A fitted model's guesses (not first-principles results).

## Sr0.5Ca0.5ZrO3/Ba0.5Pb0.5SnO3 heterojunction, strained to LaInO3 (001)
an ML model of a dielectric-dependent hybrid+SOC results
remark: this method failed a lab check
CBO (Ba0.5Pb0.5SnO3 − Sr0.5Ca0.5ZrO3): -2.5 eV

## β-Al1.5Ga0.5O3/β-Al0.75Ga1.25O3 on β-Al0.5Ga1.5O3(010)
an ML model of a dielectric-dependent hybrid+SOC results
remark: this method failed a lab check
CBO (β-Al0.75Ga1.25O3 − β-Al1.5Ga0.5O3): -0.7 eV

## β-Al0.5In0.25Ga1.25O3/β-Al1.25In0.25Ga0.5O3 heterojunction, strained to β-In0.25Ga1.75O3 (010)
an ML model of a dielectric-dependent hybrid+SOC results
remark: this method failed a lab check
CBO (β-Al1.25In0.25Ga0.5O3 − β-Al0.5In0.25Ga1.25O3): 0.5 eV

## CaHfO3/Sr0.5Ca0.5Hf0.5Sn0.5O3 on KTa0.25Sb0.75O3(001)
an ML model of a dielectric-dependent hybrid+SOC results
remark: this method failed a lab check
CBO (Sr0.5Ca0.5Hf0.5Sn0.5O3 − CaHfO3): -0.1 eV